ZnFeMg2 (Pbam, #55)
functional: ML-r²SCAN
energy of the lowest-lying plasmon: 12.9 eV

NiCs3Se3 (P21/c, #14)
functional: ML-r²SCAN+U
maximum atomic magnetic moment μ_max: 1.06 μB

CoV2S5 (Cmcm, #63)
functional: ML-r²SCAN+rVV10
solar absorptivity of the opaque material: 59.7 %

MgRu2S4 (R3m)
functional: ML-r²SCAN
net spin moment: 0.001 μ_B/atom

CrP (P63mc, #186)
functional: ML-r²SCAN+rVV10
specific isochoric heat capacity c_v at T = 298 K: 0.509 kJ/(kg K)

Mn2NbInSb2Pd9 (P63/mmc, #194)
functional: ML-r²SCAN
ε_2^inter(0.5 eV): 64

Sn6TiF16 (C2/c, #15)
functional: ML-r²SCAN+rVV10 shifted to the HSE06 gap
Δn at 589 nm: 0.051

Hf4Nb (P-1)
functional: ML-r²SCAN
ε_2^inter(2 eV): 19.3

AuPdCa2 (R3m, #160)
functional: ML-r²SCAN+rVV10
ε_2^inter(1.5 eV): 15.7

Ti7TaN8 (Fm-3m), neutral N vacancy
functional: ML-r²SCAN
vacancy-induced change in total magnetic moment: -0.002 μB

Sc2Ti5Ge2 (Cmce, #64)
functional: ML-r²SCAN
ρ·λ: 33.8 ×10⁻¹⁶ Ω m²

film of P21/m ZrSe3(001) on R-3m Ti8C5(0001)
functional: ML-r²SCAN+rVV10
shortest interatomic distance across the interface: 2.47 Å